Task: estimate the ML-r2SCAN result for cubic GaRhSi (F-43m).
Answer: lightness (L*) 76.4

Task: estimate the ML-r2SCAN result for tetragonal Ga4In2ZnAl4Hf3 (P4/nmm).
Answer: lightness (L*) 82.7